{"compound": "Rb3Y3Se4S2", "space_group": "Cmcm", "system": "(1 1 3) surface", "method": "ML-r2SCAN+rVV10", "valence band maximum below the vacuum level [eV]": 4.64}
{"compound": "DyBiSe3", "space_group": "R3m", "system": "(0001) surface", "method": "ML-r2SCAN+rVV10", "remark": "4f levels left out", "valence band maximum below the vacuum level [eV]": 6.31}
{"compound": "Ba2V3HP6O22", "space_group": "P-1", "system": "(0 2 1) surface", "method": "ML-r²SCAN", "valence band maximum below the vacuum level [eV]": 5.03}
{"compound": "Ag2LiPS4", "space_group": "Pmn21", "system": "(0 1 0) surface", "method": "ML-r²SCAN", "valence band maximum below the vacuum level [eV]": 5.68}
{"compound": "K4TeO5", "space_group": "I4", "system": "(1 0 0) surface", "method": "ML-r²SCAN", "valence band maximum below the vacuum level [eV]": 3.36}
{"compound": "Ba2ScOsO6", "space_group": "Fm-3m", "system": "(1 1 1) surface", "method": "ML-r²SCAN", "valence band maximum below the vacuum level [eV]": 2.45}
{"compound": "BaSi2Ag2S6", "space_group": "P3121", "system": "(0001) surface", "method": "ML-r2SCAN+rVV10", "valence band maximum below the vacuum level [eV]": 4.77}
{"compound": "FeVO4", "space_group": "I41/amd", "system": "(1 0 0) surface", "method": "ML-r²SCAN", "valence band maximum below the vacuum level [eV]": 7.65}
{"compound": "SrLaS2F", "space_group": "P4/nmm", "system": "(0 0 1) surface", "method": "ML-r²SCAN", "valence band maximum below the vacuum level [eV]": 5.25}
{"compound": "YInO3", "space_group": "C2/c", "system": "(1 1 1) surface", "method": "ML-r²SCAN", "valence band maximum below the vacuum level [eV]": 6.10}
{"compound": "TcGe3Mo3WO16", "space_group": "P-1", "system": "(1 -1 0) surface", "method": "ML-r²SCAN", "valence band maximum below the vacuum level [eV]": 5.54}
{"compound": "Li2TaNbSe4", "space_group": "P-6m2", "system": "(0001) surface", "method": "ML-r²SCAN", "valence band maximum below the vacuum level [eV]": 2.03}
{"compound": "LaTbAl2O6", "space_group": "P4/mmm", "system": "(1 1 0) surface", "method": "ML-r²SCAN", "remark": "4f levels left out", "valence band maximum below the vacuum level [eV]": 6.54}
{"compound": "YbCl2", "space_group": "Pbca", "system": "(0 0 1) surface", "method": "ML-r²SCAN", "valence band maximum below the vacuum level [eV]": 2.95}
{"compound": "FrTlSn2Te4", "space_group": "P21/c", "system": "(0 1 0) surface", "method": "ML-r2SCAN+rVV10", "valence band maximum below the vacuum level [eV]": 4.30}
{"compound": "ZnB2C8P8", "space_group": "P-3m1", "system": "(0001) surface", "method": "ML-r2SCAN+rVV10", "valence band maximum below the vacuum level [eV]": 6.03}